1. CaAg<sub>2</sub>N<sub>2</sub> [I4/mmm]: ML-DFT (r2SCAN) imaginary part of the interband dielectric function at 3 eV 4.7
2. As<sub>4</sub>AuGaO [Cmcm]: ML-DFT (r2SCAN) imaginary part of the interband dielectric function at 3 eV 14
3. CuNi$_3$HfB [I4/mmm, tetragonal]: ML-DFT (r2SCAN) imaginary part of the interband dielectric function at 3 eV 13
4. DyIr6B4 [P6/mmm]: ML-DFT (r2SCAN) imaginary part of the interband dielectric function at 3 eV 14
5. Cr3VN2 [P-3m1]: ML-DFT (r2SCAN) imaginary part of the interband dielectric function at 3 eV 18
6. Zr<sub>6</sub>PdGa<sub>5</sub> [Cmmm]: ML-DFT (r2SCAN) imaginary part of the interband dielectric function at 3 eV 15
7. SrCa<sub>4</sub>V<sub>9</sub>Ru<sub>12</sub> [Cm]: ML-DFT (r2SCAN) imaginary part of the interband dielectric function at 3 eV 22
8. Zr<sub>7</sub>GeN<sub>8</sub> [Fm-3m]: ML-DFT (r2SCAN) imaginary part of the interband dielectric function at 3 eV 4.2
9. La<sub>3</sub>FeO [Pm-3m]: ML-DFT (r2SCAN) imaginary part of the interband dielectric function at 3 eV 9
10. Cr<sub>5</sub>Fe<sub>5</sub>GeP<sub>2</sub> [I4/mmm]: ML-DFT (r2SCAN) imaginary part of the interband dielectric function at 3 eV 19
11. Sr<sub>2</sub>IrCuIn<sub>4</sub> [Amm2]: ML-DFT (r2SCAN) imaginary part of the interband dielectric function at 3 eV 13
12. Hf4CuP [P4/mcc]: ML-DFT (r2SCAN) imaginary part of the interband dielectric function at 3 eV 13
13. Sc9Al3Ag4Ir3Ru5 [F-43m]: ML-DFT (r2SCAN) imaginary part of the interband dielectric function at 3 eV 15
14. Rh<sub>4</sub>Pd<sub>2</sub>Sn<sub>2</sub>B [I4/mmm]: ML-DFT (r2SCAN) imaginary part of the interband dielectric function at 3 eV 12
15. AlAgSi2 [Cmcm]: ML-DFT (r2SCAN) imaginary part of the interband dielectric function at 3 eV 21
16. CeInGa<sub>15</sub>CuAg<sub>22</sub> [I-42m]: ML-DFT (r2SCAN) imaginary part of the interband dielectric function at 3 eV 9
17. Co4NiIn5 [P4/mmm]: ML-DFT (r2SCAN) imaginary part of the interband dielectric function at 3 eV 11
18. Zn<sub>2</sub>Ga<sub>3</sub>Co [P2<sub>1</sub>/m]: ML-DFT (r2SCAN) imaginary part of the interband dielectric function at 3 eV 23
19. Ba2Pt3AuAl4 [P-4m2]: ML-DFT (r2SCAN) imaginary part of the interband dielectric function at 3 eV 6.0
20. Y<sub>4</sub>MgRu<sub>2</sub>Cu [R-3m]: ML-DFT (r2SCAN) imaginary part of the interband dielectric function at 3 eV 12
21. MnIr5Ga4 [P4/mmm]: ML-DFT (r2SCAN) imaginary part of the interband dielectric function at 3 eV 14
22. YZr2Co3 [P-6m2]: ML-DFT (r2SCAN) imaginary part of the interband dielectric function at 3 eV 18
23. Ti2AlGeRu [Amm2]: ML-DFT (r2SCAN) imaginary part of the interband dielectric function at 3 eV 17
24. Cu2AgV [R-3c]: ML-DFT (r2SCAN) imaginary part of the interband dielectric function at 3 eV 12
25. Sc<sub>6</sub>NP<sub>2</sub>S<sub>3</sub> [C2/m]: ML-DFT (r2SCAN) imaginary part of the interband dielectric function at 3 eV 6.6
26. LaS<sub>2</sub> [P4/nmm]: ML-r2SCAN+rVV10 imaginary part of the interband dielectric function at 3 eV 1.7
27. Ba<sub>3</sub>In<sub>2</sub>Ga<sub>3</sub> [P6<sub>3</sub>/mmc]: ML-DFT (r2SCAN) imaginary part of the interband dielectric function at 3 eV 15
28. RhIn<sub>2</sub> [Fm-3m]: ML-DFT (r2SCAN) imaginary part of the interband dielectric function at 3 eV 10
29. Y2Mg2Zn [Immm]: ML-DFT (r2SCAN) imaginary part of the interband dielectric function at 3 eV 8
30. ZrGdAs [P4/nmm]: ML-DFT (r2SCAN) imaginary part of the interband dielectric function at 3 eV 12
31. Au<sub>3</sub>SnAs [P2<sub>1</sub>/m]: ML-r2SCAN+rVV10 imaginary part of the interband dielectric function at 3 eV 13
32. BaPdAu<sub>2</sub> [Pmn2<sub>1</sub>]: ML-DFT (r2SCAN) imaginary part of the interband dielectric function at 3 eV 9